Compound; Symmetry; Functional; Remark; Predicted E_gap [eV]
Ca₂Tm₂Si₅Ni₆Ag₄; No. 62; ML-r2SCAN; 4f levels left out; 0.00
BaSr₄Ag; No. 11; ML-r2SCAN; -; 0.00
MgZn₂Sb₂; No. 164; ML-r2SCAN; -; 0.00
Ca₈(HRu)(PoH)₁₅; No. 8; ML-r2SCAN+rVV10; -; 0.50
Sc3Pd5Mn; P63/mcm; ML-r2SCAN; -; 0.00
Zr₃Pt₂; No. 127; ML-r2SCAN; -; 0.00
Cd₂Si₂SbAs₃; No. 5; ML-r2SCAN+rVV10; -; 0.76
YSiBO5; P2/c; ML-r2SCAN+rVV10; -; 6.10